Machine-learning estimates.

| Formula | Functional | Remark | Schottky barrier Φn [eV] |
|---|---|---|---|
| ML SnS contacted by Rh(100) | ML-r2SCAN+rVV10 with HSE06 band edges | this method failed a lab check | 0.62 |